Surrogate-model predictions

Crystal; Space group; Case; Theory; Remark; Result
zinc-blende indium(III) phosphide; -; interstitial Cl diffusion, q = +3; ML-DFT-r2SCAN; -; migration barrier 1.5 eV
monoclinic hafnia; P21/c; complex of substitutional W on the Hf site and substitutional Ta on the Hf site (W_Hf–Ta_Hf); ML-predicted DFT-HSE06; -; binding energy (positive if they attract) (Ta_Hf(-1) + W_Hf(-1) + e⁻ → Ta_Hf–W_Hf(-3)) 0.18 eV
diamond cubic silicon; Fd-3m; complex of a Li interstitial defect and a F interstitial defect (Li_i–F_i); surrogate DFT-HSE06; -; binding energy (positive if they attract) (F_i(-1) + Li_i(+1) → F_i–Li_i(0)) 0.89 eV
zinc-blende ZnSe; F-43m; complex of a Zn interstitial and a Se vacancy defect (Zn_i–Vac_Se); ML-DFT-HSE06; -; binding energy (positive if they attract) (v_Se(+2) + Zn_i(+2) → v_Se–Zn_i(+4)) -1.27 eV
α-aluminum oxide; R-3c; complex of a Ni interstitial defect and substitutional Sn on the Al site (Ni_i–Sn_Al); ML-predicted DFT-HSE06; shallow levels aren't counted; transition level above valence band (+2/+1) 3.44 eV
garnet Y3Al5O12; -; interstitial Be diffusion, q = +2; ML-predicted DFT-r2SCAN; -; migration barrier 0.89 eV
HfZrO4; Pc; Sc on Zr's site next to Y on Hf's site, an ordered alloy; surrogate DFT-HSE06; shallow levels aren't counted; transition level above valence band (+1/0) 0.55 eV
rock-salt magnesia; -; complex of substitutional Y on the Mg site and substitutional Ge on the Mg site (Y_Mg–Ge_Mg); surrogate DFT-HSE06; -; binding energy (positive if they attract) (Ge_Mg(-2) + Y_Mg(+1) → Ge_Mg–Y_Mg(-1)) 1.32 eV
zinc-blende aluminum arsenide; F-43m; complex of substitutional Sb on the Al site and substitutional B on the Al site (Sb_Al–B_Al); ML-estimated DFT-HSE06; -; binding energy (positive if they attract) (B_Al(0) + Sb_Al(0) → B_Al–Sb_Al(0)) 0.28 eV
2H-aluminum nitride; -; complex of a Fe interstitial defect and substitutional Zn on the Al site (Fe_i–Zn_Al); ML-estimated DFT-HSE06; shallow levels aren't counted; transition level above valence band (0/-1) 4.12 eV
monoclinic zirconium dioxide; -; complex of a Li interstitial defect and a Cr interstitial defect (Li_i–Cr_i); surrogate DFT-HSE06; -; binding energy (positive if they attract) (between neutral defects) 0.78 eV
diamond (carbon); -; complex of a Mn interstitial defect and a substitutional Al dopant (Mn_i–Al_C); estimated DFT-HSE06; -; binding energy (positive if they attract) (Al_C(-1) + Mn_i(+1) → Al_C–Mn_i(0)) 2 eV
β-silicon nitride; P63/m; complex of a Na interstitial defect and substitutional Ti on the Si site (Na_i–Ti_Si); surrogate DFT-HSE06; -; binding energy (positive if they attract) (Ti_Si(0) + Na_i(+1) → Ti_Si–Na_i(+1)) 0.21 eV
zinc-blende cadmium telluride; -; complex of substitutional Ni on the Cd site and substitutional I on the Te site (Ni_Cd–I_Te); surrogate DFT-HSE06; -; binding energy (positive if they attract) (I_Te(+1) + Ni_Cd(0) → I_Te–Ni_Cd(+1)) 0.06 eV
anatase (titania); -; complex of a Cl interstitial defect and substitutional Y on the Ti site (Cl_i–Y_Ti); estimated DFT-HSE06; -; binding energy (positive if they attract) (Y_Ti(-1) + Cl_i(-1) → Y_Ti–Cl_i(-2)) 0.31 eV
cassiterite (stannic oxide); -; complex of substitutional Si on the Sn site and substitutional N on the O site (Si_Sn–N_O); surrogate DFT-HSE06; shallow levels aren't counted; transition level above valence band (+5/+4) 0.52 eV